At the ML-r2SCAN meta-GGA level, YLiO₂ [P2₁/c, monoclinic] (temperature: 300) shows a mean κ_lat at 300 K with no phonon–isotope scattering (r2SCAN phonon BTE) of 6.7 W m⁻¹ K⁻¹.
According to ML-r2SCAN+rVV10, Be2PoS [R3] (temperature: 300) has a mean κ_lat at 300 K with no phonon–isotope scattering (r2SCAN phonon BTE) of 24.8 W m⁻¹ K⁻¹.
According to ML-r2SCAN+rVV10, BeCs₂Te₂ [Ibam, orthorhombic] has a mean κ_lat at 300 K with no phonon–isotope scattering (r2SCAN phonon BTE) of 0.95 W m⁻¹ K⁻¹.
According to ML-r2SCAN meta-GGA, LiLuO2 [P3m1] (temperature: 300) has a mean κ_lat at 300 K with no phonon–isotope scattering (r2SCAN phonon BTE) of 12.9 W m⁻¹ K⁻¹.